Calculated results with some random noise added

At the approximate hybrid DFT (HSE06) level, the Mg–vacancy complex (Mg_Hf–V_O) in monoclinic hafnium(IV) oxide [#14] shows a (2-/-) CTL above the VBM of 4.36 eV.